Surrogate-model predictions

With estimated HSE06, we obtain for migration of the Mo interstitial in silicon carbide (SiC) (space group F-43m, #216) (3C, q = +3) a migration barrier of 2.85 eV.